Estimates, from a fitted model

Each compound, then its ML-estimated thermal conductivity [W/(m K)]
KCa<sub>2</sub>N<sub>2</sub> (potassium calcium nitride), 4.77
Rb<sub>0.2</sub>Cs<sub>0.8</sub>F (rubidium cesium fluoride), 0.65
Li-Ho-Sn compound LiHoSn, 2.84
TmSiTe, 8.7
Li5Al2As6, 2.11
BeCdSb (beryllium cadmium antimonide), 5.2
cadmium tin nitride, 29.4
Ce<sub>0.3</sub>La<sub>0.7</sub>N (cerium lanthanum nitride), 2.26
Gd<sub>3.31</sub>Sc<sub>0.69</sub>S<sub>6</sub> (gadolinium scandium sulfide), 1.22
AsNiSe<sub>3</sub>, 2.91
As2O7SrZn, 1.85
Mn<sub>0.9118</sub>Co<sub>0.0582</sub>Fe<sub>0.02</sub>Mg<sub>0.005</sub>CO<sub>3</sub>, 4.39
ordered Rb<sub>0.5</sub>Cs<sub>1.5</sub>Se, 0.67
KMoO (potassium molybdenum oxide), 3.79
zinc metagermanate, 7.2
YbB<sub>3</sub>C<sub>3</sub>, 27.7